Approximate values from a learned model for possibly hypothetical materials (not simulated directly).

With ML-r2SCAN meta-GGA, we obtain for Sr2Ag(BO3)2 (C2/m) (remark: without LO-TO splitting) a top zone-centre optical mode of 1315 cm-1.

With ML-r2SCAN meta-GGA, we obtain for MgBa3Si2O8 (P-3m1, #164) (remark: without LO-TO splitting) a top zone-centre optical mode of 983 cm-1.

With ML-r2SCAN meta-GGA, we obtain for ZrNa2F6 (P-31m, #162) (remark: without LO-TO splitting) a top zone-centre optical mode of 553 cm-1.

Calculations on MgGe2O3 (Pnma) with ML-r2SCAN meta-GGA (remark: without LO-TO splitting) yield a top zone-centre optical mode of 667 cm-1.

Calculations on Cd2BiSbO6 (R3, #146) with ML-r2SCAN meta-GGA (remark: without LO-TO splitting) yield a top zone-centre optical mode of 649 cm-1.

With ML-r2SCAN meta-GGA, we obtain for Ca2Li2Si2O7 (P6122, #178) (remark: without LO-TO splitting) a top zone-centre optical mode of 1039 cm-1.

With ML-r²SCAN+rVV10, we obtain for CdZn3BeSe5 (Cmcm, #63) (remark: without LO-TO splitting) a top zone-centre optical mode of 504 cm-1.

With ML-r²SCAN+rVV10, we obtain for RbAuTe (Pmma) (remark: without LO-TO splitting) a top zone-centre optical mode of 195 cm-1.

Calculations on PdLa2SO4 (P1, #1) with ML-r2SCAN meta-GGA (remark: without LO-TO splitting) yield a top zone-centre optical mode of 670 cm-1.

Calculations on NiB32As32 (P-43m, #215) with ML-r2SCAN meta-GGA (remark: without LO-TO splitting) yield a top zone-centre optical mode of 770 cm-1.

With ML-r2SCAN meta-GGA, we obtain for Bi2NbAg (P21/m, #11) (remark: without LO-TO splitting) a top zone-centre optical mode of 205 cm-1.

Calculations on AgSeO3 (P21/c, #14) with ML-r2SCAN meta-GGA (remark: without LO-TO splitting) yield a top zone-centre optical mode of 868 cm-1.

With ML-r2SCAN meta-GGA, we obtain for Tl2Si2O5 (Fm-3, #202) (remark: without LO-TO splitting) a top zone-centre optical mode of 1120 cm-1.

Calculations on RbHf6O2(CN2)3F15 (Cm) with ML-r²SCANh (remark: without LO-TO splitting) yield a top zone-centre optical mode of 2376 cm-1.

Calculations on ordered Ca5Sn0.5Ge0.5Te6 (P4222, #93) with ML-r2SCAN meta-GGA (remark: without LO-TO splitting) yield a top zone-centre optical mode of 198 cm-1.

Calculations on PdDy2GeO6 (Imma, #74) with ML-r2SCAN meta-GGA (remark: without LO-TO splitting) yield a top zone-centre optical mode of 728 cm-1.